ML-r2SCAN+rVV10 gives 65.8In2O3–12.6Ga2O3–19.8MgO–1.8Na2O glass (mol%) (remark: a learned potential made the glass) a density of 6.3 g/cm^3.